Estimated by a model fitted to DFT

Within ML-HSE06, a complex of substitutional La on the Si sublattice and a H interstitial in β-Si3N4 [P63/m] (remark: shallow levels aren't counted) is found to have a transition level below conduction band (0/-2) of 1.55 eV. A complex of F substituting for O and Mo in place of one La atom in hexagonal La2O3 was studied in surrogate HSE06 (remark: shallow levels aren't counted), where its charge transition level (+1/0) below the conduction band minimum equals 1.11 eV. Within ML-estimated HSE06, the S_O-Mn_i complex in m-ZrO2 (remark: shallow levels aren't counted) is found to have a charge transition level (+7/+6) below the conduction band minimum of 4.42 eV. Within ML-estimated HSE06, Fe on Al's site next to interstitial F in α-Al2O3 (remark: shallow levels aren't counted) is found to have a transition level below conduction band (-2/-3) of 0.2 eV. Within estimated HSE06, the B_Zn-Cd_Zn complex in InGaZnO4 [P2/m] (an ordered alloy) (remark: shallow levels aren't counted) is found to have a +2/+1 transition level relative to the CBM (downward) of 2.91 eV. A nearest-neighbor pair of an extra, interstitial iron atom and the phosphorus vacancy in cubic InP [F-43m] was studied in ML-estimated HSE06 (remark: shallow levels aren't counted), where its E_C − ε(+2/+1) equals 0.97 eV. Within surrogate HSE06, an extra Co atom between lattice sites with an interstitial O atom as its nearest neighbour in wurtzite GaN (remark: shallow levels aren't counted) is found to have a +2/+1 level below the conduction band minimum of 1.98 eV. A nearest-neighbor pair of a N interstitial and W in place of one Hf atom in hafnon, HfSiO4 was studied in surrogate HSE06 (remark: shallow levels aren't counted), where its CBM-referenced depth of ε(-3/-4) equals 0.42 eV.